Estimates, from a fitted model

Columns: ML-estimated band gap [eV]; ML-estimated thermal conductivity [W/(m K)]
Ba2SmBiS5: 1.90 0.66
Co₂Ir₃O₈: 1.03 12.1
TiCl₀.₀₅Br₀.₉₅O: 1.96 3.29
EuBiTe₂O₉: 3.06 2.46
In₀.₉₈Co₀.₀₂N: 1.00 54
Pr₀.₅Fe₀.₅O₂: 0.93 3.59
Ca₃Zn₀.₇Mg₀.₃PtO₆: 2.83 1.83
CeCrAg2MoO7: 1.87 1.15